Machine-learning estimates, not calculations

We ran estimated HSE06 on the H_i-Ni_i complex in 2H-MoS2 (remark: shallow levels aren't counted) and found that its position of the 0/-1 level above the VBM is 1.23 eV.

When Ag substituting for Hf paired with a Mo atom occupying a Hf site in o-HfO2 in Pca21 is calculated with estimated HSE06 (remark: shallow levels aren't counted), the thermodynamic charge transition level (-3/-4) from the valence band is 4.98 eV.

When substitutional B on the W site next to the C-on-W substitution in 2H-WSe2 is calculated with estimated HSE06, the charge-neutral pair binding energy is 0.36 eV.

When a Zn_Ga substitution paired with a potassium atom at an interstitial site in zinc-blende GaAs in F-43m is calculated with estimated HSE06, the E_B (neutral) is 1.77 eV.

When the Na-on-Ga substitution and an interstitial H atom side by side in wurtzite GaN is calculated with ML-predicted HSE06, the binding energy with the Fermi level at the conduction band's bottom is 1.51 eV.

When the Ba-on-Zr substitution directly beside Al occupying one Zr site in m-ZrO2 is calculated with ML-estimated HSE06, the binding energy at E_F = mid-gap is 0.57 eV.

When Ba on Y's site next to interstitial Cu in bixbyite Y2O3 is calculated with ML-estimated HSE06, the binding energy of the neutral pair is 4.57 eV.

We ran ML-HSE06 on Sn on the Zn sublattice with Cl substituting for S as its nearest neighbour in zinc-blende ZnS (remark: shallow levels aren't counted) and found that its ε(+1/-1) − E_V is 2.85 eV.

When an Ag atom occupying an Al site paired with Mg replacing an Al atom in rhombohedral LaAlO3 in R-3c is calculated with ML-estimated HSE06 (remark: shallow levels aren't counted), the thermodynamic -2/-3 level above the valence band is 1.7 eV.

When one Lu atom in place of a host B atom and the Nb-on-B substitution on neighbouring sites in cubic BN is calculated with ML-HSE06 (remark: shallow levels aren't counted), the transition level above valence band (+2/+1) is 2.77 eV.

When one Mg atom in place of a host Al atom with Li substituting for Al as its nearest neighbour in α-Al2O3 is calculated with surrogate HSE06 (remark: shallow levels aren't counted), the position of the +1/0 level above the VBM is 0.67 eV.

We ran ML-HSE06 on a nearest-neighbor pair of a Li atom at an interstitial site and interstitial Co in germanium and found that its fixed-charge binding energy (q = +2) is -0.18 eV.

When a vacancy on the Ga sublattice paired with Al on the Ga sublattice at nearest-neighbour distance in zinc-blende GaSb is calculated with estimated HSE06, the binding energy in the neutral charge state is 0.07 eV.

When a complex of a Be atom occupying an In site and a Na interstitial in bixbyite In2O3 is calculated with ML-HSE06, the binding energy of the neutral pair is 2.42 eV.

When substitutional Y on the Zr sublattice next to a vacancy on the Zr site in HfZrO4 in Pc (an ordered alloy) is calculated with ML-estimated HSE06 (remark: shallow levels aren't counted), the (0/-1) level measured from the valence band maximum is 1.07 eV.

When mobile interstitial Au, q = +1 in GaP (zinc-blende) is calculated with ML-estimated r2SCAN, the energy barrier for diffusion (excluding formation) is 0.51 eV.